ML estimates for known or invented materials.

AsN (Cm) | ML-hybrid DFT (HSE06) | predicted band-gap energy 2.26 eV
InSbF6 (R-3) | ML-hybrid DFT (HSE06) | predicted band-gap energy 4.05 eV
TlPF₄ (C2, #5) | ML-hybrid DFT (HSE06) | predicted band-gap energy 5.27 eV
Cs2MgCl4 (Fd-3m) | ML-GW (G0W0@HSE06) | predicted band-gap energy 8.35 eV
C₁₈H₁₄CuN₈ (P1̄, #2) | ML-hybrid DFT (HSE06) | predicted band-gap energy 3.50 eV
manganese thiogallate (Cmce, #64) | ML-hybrid DFT (HSE06) | predicted band-gap energy 2.83 eV
MgSb₄Se₇ (C2/m, #12) | an ML model of an optimally tuned hybrid with spin-orbit coupling | predicted band-gap energy 0.64 eV
AgHg6Pd3 (Fd-3m) | ML-hybrid DFT (HSE06) | predicted band-gap energy 0.00 eV
Ga2PI2Br (I-42d) | ML-hybrid DFT (HSE06) | predicted band-gap energy 2.55 eV
HfPS (C2/m, #12) | ML-hybrid DFT (HSE06) | predicted band-gap energy 0.00 eV
MgRb₂H₂F₂ (I4/mmm, #139) | ML-hybrid DFT (HSE06) | predicted band-gap energy 4.94 eV
Ga₂Ba₂CsF₁₁ (I4/mmm, #139) | ML-hybrid DFT (HSE06) | predicted band-gap energy 8.55 eV
K2NaCu2Cl7 (I4/mmm) | ML-hybrid DFT (HSE06) | predicted band-gap energy 0.00 eV
K6Ag2IBr3 (P-3m1) | ML-HSEsol | predicted band-gap energy 2.37 eV
ScLi₄F₇ (P1̄, #2) | ML-hybrid DFT (HSE06) | predicted band-gap energy 9.36 eV
orthorhombic praseodymium chromite | ML-hybrid DFT (HSE06) (remark: 4f levels left out) | predicted band-gap energy 4.34 eV
GeAl₃₁Cu₁₆P₁₆ (C2, #5) | ML-hybrid DFT (HSE06) | predicted band-gap energy 0.00 eV
Sn₂BeMgAs₄ (I4̄2m, #121) | ML-hybrid DFT (HSE06) | predicted band-gap energy 0.94 eV
SnSb₂As₂O₁₂ (I4/mmm, #139) | ML-hybrid DFT (HSE06) | predicted band-gap energy 2.59 eV
LaCsCl₃ (Pnma, #62) | ML-HSEsol | predicted band-gap energy 0.23 eV
PbAsSSe (R3m) | ML-HSEsol | predicted band-gap energy 0.44 eV
DyLu4AlCu2O10 (R-3m) | ML-hybrid DFT (HSE06) (remark: 4f levels left out) | predicted band-gap energy 3.95 eV
K₃MnCO₇P (P2₁/m, #11) | ML-hybrid DFT (HSE06) | predicted band-gap energy 4.96 eV
Sr3Ti3Cu3Ag3Sb7 (P-3m1) | ML-hybrid DFT (HSE06) | predicted band-gap energy 0.00 eV
Ga₄AlSr₂Se₂O₈ (C2/m, #12) | ML-G0W0 with spin-orbit coupling | predicted band-gap energy 2.88 eV
BaF₂·2H₂O (C2/c, #15) | ML-hybrid DFT (HSE06) | predicted band-gap energy 7.91 eV
In₂Nd₃Tb₃Te₁₂ (Cm, #8) | ML-hybrid DFT (HSE06) (remark: 4f levels left out) | predicted band-gap energy 1.00 eV
TiInSbO₆ (P3̄1m, #162) | ML-hybrid DFT (HSE06) | predicted band-gap energy 3.99 eV
UYNa₂Te₄ (P2/m, #10) | ML-hybrid DFT (HSE06) | predicted band-gap energy 0.86 eV
CuNiCo4Te8 (F-43m) | ML-hybrid DFT (HSE06) | predicted band-gap energy 0.00 eV
Pb₆Se₃SF₄ (Pm, #6) | ML-hybrid DFT (HSE06) | predicted band-gap energy 1.77 eV
SiTeI₂ (Pna2₁, #33) | ML-hybrid DFT (HSE06) | predicted band-gap energy 2.99 eV